Surrogate-model predictions

Q: What does ML-estimated HSE06 give for Li on the Al sublattice directly beside one Sr atom in place of a host Al atom in α-Al2O3 (remark: shallow levels aren't counted)?
A: The transition level above valence band (0/-1) is 1.55 eV.

Task: estimate the ML-estimated HSE06 result for a complex of a single W atom replacing Hf and one Hf atom in an interstitial position at nearest-neighbour separation in monoclinic HfO2 (P21/c) (remark: shallow levels aren't counted).
Answer: transition level above valence band (+4/+3) 3 eV

Task: estimate the estimated HSE06 result for the nearest-neighbour configuration of an interstitial F atom and Na at a site normally held by Si in low quartz (SiO2) (remark: shallow levels aren't counted).
Answer: (-1/-2) level measured from the valence band maximum 3.08 eV

Task: estimate the estimated HSE06 result for B substituting for Ga next to a B atom occupying a Ga site in wurtzite GaN (P63mc) (remark: shallow levels aren't counted).
Answer: +1/0 charge-state transition energy above the VBM 0.6 eV

Task: estimate the estimated HSE06 result for the C_i defect directly beside substitutional N on the O site in monoclinic ZrO2 (P21/c) (remark: shallow levels aren't counted).
Answer: transition level for 0/-1 relative to the VBM 3.41 eV

Task: estimate the ML-HSE06 result for interstitial H next to interstitial H in quartz-type GeO2 (remark: shallow levels aren't counted).
Answer: location of ε(+2/0) above the valence band edge 3.14 eV

Q: What does surrogate HSE06 give for the Al_Si-O_Si complex in 4H-SiC (P63mc) (remark: shallow levels aren't counted)?
A: The (0/-1) level measured from the valence band maximum is 1.68 eV.

Task: estimate the ML-estimated HSE06 result for a F atom occupying a P site paired with a Hf_Ga substitution in zinc-blende GaP (F-43m) (remark: shallow levels aren't counted).
Answer: +1/-1 ionization level above the VBM 1.48 eV

Q: What does surrogate HSE06 give for a Be_Ga substitution next to substitutional yttrium on the gallium sublattice in beta-Ga2O3 (C2/m) (remark: shallow levels aren't counted)?
A: The position of the +1/0 level above the VBM is 0.7 eV.

Q: What does ML-predicted HSE06 give for the 1NN complex of one Zn atom in place of a host Ga atom with the Ag-on-In substitution in CuAu-I ordered InGaAs2 (an ordered alloy) (remark: shallow levels aren't counted)?
A: The transition level above valence band (-1/-2) is 0.35 eV.

Task: estimate the ML-estimated HSE06 result for the first-neighbour pair formed by substitutional Pt on the Si site and an extra Cl atom between lattice sites in c-Si (remark: shallow levels aren't counted).
Answer: position of the +1/0 level above the VBM 0.58 eV

Q: What does surrogate HSE06 give for the Fe interstitial with an extra Na atom between lattice sites as its nearest neighbour in wurtzite AlN (P63mc) (remark: shallow levels aren't counted)?
A: The +1/-1 charge-state transition energy above the VBM is 5.3 eV.

Task: estimate the surrogate HSE06 result for Ba on Mg's site next to Y on Mg's site in rock-salt MgO (remark: shallow levels aren't counted).
Answer: position of the 0/-1 level above the VBM 6.39 eV

Task: estimate the ML-estimated HSE06 result for the Re_Ga substitutional defect next to the F-on-Sb substitution in zinc-blende GaSb (remark: shallow levels aren't counted).
Answer: ε(+2/0) − E_V 0.17 eV